This document contains no calculations or measurements, only machine-learned estimates of what each named method would give. Some random noise has been added.

The ML-estimated r2SCAN+rVV10 result for the work of separation of Co (0001)/Al-terminated 211 MAX-structured V2AlC (0001) with Cl impurities at 1.4e15 cm⁻² between film and substrate (remark: this method has passed no lab check, and failed one on pairs that react) is 1.7 J/m2.
The best-site segregation energy that ML-estimated r2SCAN assigns to the Ag interstitial sitting between the a-ErLaO3 film and the Si (001) surface (remark: an idealized interface; a learned potential made the glass) is -0.86 eV.
In the case of W occupying one Mo site immediately neighbouring an extra Ag atom on the monolayer in single-layer MoSe2, the complex binding energy (sum of the two neutral formation energies minus that of the neutral pair) from ML-estimated HSE06 is 1.5 eV.
Turning to Sn incorporated on the Y sublattice paired with the Ag interstitial in cubic yttrium oxide, the ML-estimated HSE06 complex binding energy for neutral defects (energy cost of separating the pair) amounts to about 0.2 eV.
In ML-estimated r2SCAN, the work of adhesion (energy per area to part the interface into relaxed surfaces, leaving the impurity where the energy is lower) associated with Ni (111) on TaN-terminated TaN (11-21) (ε-TaN type) with a sheet density of 3.8e14 F atoms per cm² trapped beneath the film (remark: not checked against measurements) is about 1.5 J/m2.
With exchange and correlation described by ML-estimated HSE06, the association energy (positive = bound) for neutral defects for ruthenium substituting for gallium neighboring selenium substituting for arsenic in CuAu-I ordered In0.5Ga0.5As (P-4m2, #115, ordered alloy) is about 0.2 eV.
Density functional theory with ML-estimated r2SCAN puts the segregation energy (negative when the best interface site is more stable than a site inside the semiconductor) for substitutional Zn placed at the ZrGe2 (C49)-on-Ge (110) interface (remark: an idealized interface) at -0.49 eV.
Applied to interstitial Cr next to interstitial Na in InGaZnO4 (P2/m, an ordered alloy), ML-estimated HSE06 gives the Eb (neutral defects, positive means attraction) as about 0.26 eV.
In the ML-estimated r2SCAN description of As occupying one Si site at the interface that SiGe (110) forms with Hf5Si3 (remark: an idealized interface), the dopant segregation energy is -1.3 eV.
The value we adopt for the ML-estimated HSE06 binding energy (positive if they attract) (between neutral defects) of a pair made of a substitutional tin impurity at the nitrogen site and a substitutional antimony impurity at the oxygen site (SnN–SbO) in sinoite (N2OSi2) is 2.06 eV.
For Cu (111) in contact with shcherbinaite-structured V2O5 (001) across an interface containing 7.3e14 atoms/cm² of N (remark: this method failed a lab check: a work of adhesion's change between two substrates), the ML-estimated r2SCAN+rVV10 interfacial work of separation (both surfaces relaxed, impurity retained by the one that binds it more strongly) is 0.5 J/m2.
Our ML-estimated HSE06 estimate of the binding energy (positive if they attract) (between neutral defects) for the Va_Ti–Sc_Sr center in tetragonal TiSrO3 is 3.7 eV.
According to ML-estimated r2SCAN+rVV10, the separation energy per unit area (after relaxation, impurity kept on the side that minimizes the energy) for Rh (111) deposited over 5.8e14 Cl atoms per square centimetre on monazite-structured LaPO4 (010) (remark: this method failed a lab check: a work of adhesion's change between two substrates) equals 0.4 J/m2.
The dopant segregation energy (best interface site relative to the semiconductor interior, negative if the interface is preferred) obtained with ML-estimated r2SCAN for the Te-on-Si substitution at the interface of Si (110) with an overlayer of SrSi (remark: an idealized interface) is -1.9 eV.
Evaluating the segregation energy (best interface site versus semiconductor bulk, negative values favour pile-up) for a single Nb interstitial in the interfacial region of TiPt3 (relaxed from COD 1539263)/Si (110) (remark: an idealized interface) with ML-estimated r2SCAN gives -2.5 eV.
Turning to an extra Pt atom between lattice sites added to a vacancy with four S on neighbouring lattice sites in diamond cubic Si (Fd-3m) (remark: all defects neutral), the ML-estimated HSE06 stepwise interstitial binding energy amounts to 1.38 eV.
The ML-estimated HSE06 data give the E<sub>b</sub> for neutral defects (positive if bound) for the V<sub>Si</sub>-As<sub>Hf</sub> associate in tetragonal hafnium silicate (I4<sub>1</sub>/amd) as 4.5 eV.
